Output of a DFT surrogate for real and hypothetical materials (not calculations):

At the ML-r2SCAN+U+rVV10 level, tetragonal Ba4 Cu4 I8 Ni1 O8 Sr3 [No. 107] shows a compression modulus of 45 GPa. According to ML-r2SCAN meta-GGA, crystalline MoAgC2 on amorphous ZrO2 (remark: a learned potential made the glass; this method failed a lab check) has an effective workfunction Φ_eff of 4.1 eV. According to ML-r2SCAN+rVV10, NbSi2(0001) covered by Ag(111) (remark: this method failed a lab check) has an interfacial work of separation of 2.3 J m-2. At the ML-r2SCAN+rVV10 with HSE06 band edges level, Ia-3d Y3Al5O12(110) on I-4m2 KGa3(112) shows a valence band lineup (Y3Al5O12 measured from KGa3) of -4.3 eV. At the ML-DD-r2SCANH with spin-orbit coupling level, rhombohedral Ba9 In12 O31 Zn4 [No. 161] shows an estimated Eg of 3.7 eV. According to ML-r2SCAN+rVV10, amorphous Si–Y–O–N (30.9 at.% Si, 9.8 at.% Y, 24.9 at.% O and 34.4 at.% N) (remark: a learned potential made the glass) has a density of 3.5 g/cc. According to ML-r2SCAN+rVV10, a dilute Si solute in C [P63/mmc] has a ΔH_sol (elemental solute reference) of 4.6 eV. According to ML-DD-r2SCANH with spin-orbit coupling, rhombohedral Lu2 O12 S3 [No. 167] has an estimated Eg of 10.5 eV. At the ML-r2SCAN meta-GGA level, trigonal Ge1 Ir3 Mg2 Ni6 [No. 164] shows an estimated Eg of 0.0 eV. At the ML-DFT (PBEsol) level, a (221) slab of cubic Fe12 Mo1 N3 Pd4 W1 [No. 225] shows an electron work function of 4.6 eV. At the ML-HSE06 hybrid DFT level, monoclinic Ni2 O8 Si2 Ti1 [No. 14] shows an estimated Eg of 4.2 eV. According to ML-r2SCAN+rVV10, amorphous Ge54Se46 (remark: a learned potential made the glass) has a Young modulus of 35 GPa. At the ML-r2SCAN meta-GGA level, monoclinic O3 Se2 Te2 [No. 5] (T = 300 K) shows a lattice thermal conductivity without isotope scattering of 1.6 W m⁻¹ K⁻¹. At the ML-r2SCAN meta-GGA level, a film of ReSi on a-ZrO2 (remark: a learned potential made the glass) shows an unrelaxed work of adhesion of 1.8 J m-2. According to ML-HSE06+SOC, the ZnSe–In0.8125Al0.1875As0.0625P0.9375 heterointerface, strained to In0.1875Ga0.8125As (001) (remark: this method failed a lab check) has a conduction band lineup (In0.8125Al0.1875As0.0625P0.9375 measured from ZnSe) of -0.1 eV. According to ML-r2SCAN meta-GGA, monoclinic As2 B1 Rb3 [No. 15] has a compression modulus of 16 GPa. According to ML-HSE06 hybrid DFT, amorphous Al56Sr23As21 oxide (remark: a learned potential made the glass) has an estimated bandgap with tail states of 4.9 eV. According to ML-r2SCAN+rVV10 with HSE06 band edges, the Te self-interstitial (Te_i) in orthorhombic Ba5 Se4 Te1 [No. 71] (at the defect's most favorable μ limit) (remark: further charges may be stable) has an E_form (EF at midgap) of 1.8 eV. At the ML-r2SCAN+U+rVV10 level, triclinic C4H4Mn3O10P2 [No. 2] shows a CBM effective mass of 10 m0. According to ML-r2SCAN meta-GGA, the (110) surface of MgCa5 [F-43m] has an electron work function of 2.9 eV. According to ML-r2SCAN meta-GGA, Ho3TaO7 [P1] has an εs of 22. At the ML-r2SCAN+rVV10 with HSE06 band edges level, AlPO4(10−12) covered by Pt(001) shows an Ec − EF at the interface of 3.7 eV. At the ML-r2SCAN meta-GGA level, tetragonal Na1 Si1 Ti1 [No. 139] shows a compression modulus of 48 GPa. According to ML-r2SCAN meta-GGA, amorphous Si26.2Ca4.1P3.7O65.9 (remark: a learned potential made the glass) has a DC dielectric constant of 4.8.